Machine-learning estimates, not calculations

surrogate r²SCAN+rVV10 run on LaPb3 (100) on Y2BiO2 (001) finished: ideal work of separation = 1.95 J/m²